- non-crystalline Si0.54Al0.35Sc0.11O1.77: ML-r²SCAN (remark: a learned potential made the glass) predicted bandgap energy with band tails included 4.34 eV